crystalline Sc$_{3}$Zn/a-Al$_{2}$O$_{3}$ | ML-r2SCAN (remark: a learned potential made the glass) | W$_{sep}$ (unrelaxed) 4.3 J/m^2
crystalline HfRuN2 on amorphous ZrO2 with 4.5 O/nm² between them | ML-r2SCAN (remark: a learned potential made the glass) | W$_{sep}$ (unrelaxed) 4.7 J/m^2
crystalline Y$_{3}$HfN$_{4}$/a-ZrO$_{2}$ | ML-r2SCAN (remark: a learned potential made the glass) | W$_{sep}$ (unrelaxed) 2.8 J/m^2
CoW/a-HfO$_{2}$, with 7 interfacial O atoms per nm² | ML-r2SCAN (remark: a learned potential made the glass) | W$_{sep}$ (unrelaxed) 2.5 J/m^2
PtZr/a-SiO$_{2}$ | ML-r2SCAN (remark: a learned potential made the glass) | W$_{sep}$ (unrelaxed) 2.0 J/m^2
W$_{3}$Ga/a-ZrO$_{2}$ | ML-r2SCAN (remark: a learned potential made the glass) | W$_{sep}$ (unrelaxed) 1.6 J/m^2
crystalline Zr$_{3}$PtC$_{4}$/a-HfO$_{2}$, with 2 interfacial O atoms per nm² | ML-r2SCAN (remark: a learned potential made the glass) | W$_{sep}$ (unrelaxed) 3.4 J/m^2
Co$_{3}$Ta/a-HfSiO$_{4}$ | ML-r2SCAN (remark: a learned potential made the glass) | W$_{sep}$ (unrelaxed) 1.6 J/m^2
AuBa/a-ZrO$_{2}$ | ML-r2SCAN (remark: a learned potential made the glass) | W$_{sep}$ (unrelaxed) 2.1 J/m^2
TiW on amorphous Al2O3 | ML-r2SCAN (remark: a learned potential made the glass) | W$_{sep}$ (unrelaxed) 3.5 J/m^2
crystalline HfYC$_{2}$/a-HfO$_{2}$, with 7 interfacial O atoms per nm² | ML-r2SCAN (remark: a learned potential made the glass) | W$_{sep}$ (unrelaxed) 2.7 J/m^2
AgIn/a-ZrO$_{2}$ | ML-r2SCAN (remark: a learned potential made the glass) | W$_{sep}$ (unrelaxed) 0.4 J/m^2
largely disordered AuZr/a-HfSiO$_{4}$ | ML-r2SCAN (remark: a learned potential made the glass) | W$_{sep}$ (unrelaxed) 2.5 J/m^2
largely disordered MgSr/a-ZrO$_{2}$, with 4.5 interfacial O atoms per nm² | ML-r2SCAN (remark: a learned potential made the glass) | W$_{sep}$ (unrelaxed) 3.7 J/m^2
largely disordered OsPb on amorphous HfO2 | ML-r2SCAN (remark: a learned potential made the glass) | W$_{sep}$ (unrelaxed) 0.4 J/m^2
largely disordered Tl$_{3}$Ti/a-HfO$_{2}$ | ML-r2SCAN (remark: a learned potential made the glass) | W$_{sep}$ (unrelaxed) 1.3 J/m^2
AgMg/a-ZrO$_{2}$ | ML-r2SCAN (remark: a learned potential made the glass) | W$_{sep}$ (unrelaxed) 1.9 J/m^2
crystalline WZrN$_{2}$/a-ZrO$_{2}$ | ML-r2SCAN (remark: a learned potential made the glass) | W$_{sep}$ (unrelaxed) 1.7 J/m^2
BeNi/a-SiO$_{2}$ | ML-r2SCAN (remark: a learned potential made the glass) | W$_{sep}$ (unrelaxed) 1.3 J/m^2
crystalline TaMnC$_{2}$/a-ZrO$_{2}$, with 7 interfacial O atoms per nm² | ML-r2SCAN (remark: a learned potential made the glass) | W$_{sep}$ (unrelaxed) 2.9 J/m^2
Ta$_{3}$Sb/a-Al$_{2}$O$_{3}$ | ML-r2SCAN (remark: a learned potential made the glass) | W$_{sep}$ (unrelaxed) 0.7 J/m^2
crystalline Ti$_{3}$ZrN$_{4}$/a-HfSiO$_{4}$, with 4.5 interfacial O atoms per nm² | ML-r2SCAN (remark: a learned potential made the glass) | W$_{sep}$ (unrelaxed) 3.0 J/m^2
YSb on amorphous Al2O3 with 4.5 O/nm² between them | ML-r2SCAN (remark: a learned potential made the glass) | W$_{sep}$ (unrelaxed) 2.8 J/m^2
Ru$_{3}$Ir/a-SiO$_{2}$ | ML-r2SCAN (remark: a learned potential made the glass) | W$_{sep}$ (unrelaxed) 0.8 J/m^2
TlPt/a-HfO$_{2}$, with 7 interfacial O atoms per nm² | ML-r2SCAN (remark: a learned potential made the glass) | W$_{sep}$ (unrelaxed) 2.3 J/m^2
crystalline ZrAlC$_{2}$/a-HfO$_{2}$, with 4.5 interfacial O atoms per nm² | ML-r2SCAN (remark: a learned potential made the glass) | W$_{sep}$ (unrelaxed) 3.4 J/m^2
CaPt/a-HfSiO$_{4}$ | ML-r2SCAN (remark: a learned potential made the glass) | W$_{sep}$ (unrelaxed) 1.8 J/m^2
Si3Mo on amorphous SiO2 | ML-r2SCAN (remark: a learned potential made the glass) | W$_{sep}$ (unrelaxed) 0.5 J/m^2
largely disordered PbRu/a-HfO$_{2}$, with 2 interfacial O atoms per nm² | ML-r2SCAN (remark: a learned potential made the glass) | W$_{sep}$ (unrelaxed) 1.5 J/m^2
largely disordered HfN/a-ZrO$_{2}$, with 7 interfacial O atoms per nm² | ML-r2SCAN (remark: a learned potential made the glass) | W$_{sep}$ (unrelaxed) 5.5 J/m^2
crystalline W$_{3}$Lu/a-HfSiO$_{4}$, with 4.5 interfacial O atoms per nm² | ML-r2SCAN (remark: a learned potential made the glass) | W$_{sep}$ (unrelaxed) 2.3 J/m^2
Ti$_{3}$Mo/a-HfO$_{2}$ | ML-r2SCAN (remark: a learned potential made the glass) | W$_{sep}$ (unrelaxed) 3.8 J/m^2